Output of a DFT surrogate for known or invented materials (not calculations)

Calculations on BCr9Ru2Sb3Ti4 [R3] with ML-r2SCAN meta-GGA yield an enthalpy of formation of -0.17 eV atom⁻¹.

Calculations on HNTi6 [P-31c] with ML-r2SCAN meta-GGA yield an enthalpy of formation of -0.60 eV atom⁻¹.